Formula, Functional, Remark, Dielectric constant κ (static)
glassy (ZrO2)0.677(HfO2)0.265(La2O3)0.058, ML-r2SCAN, a learned potential made the glass, 23.0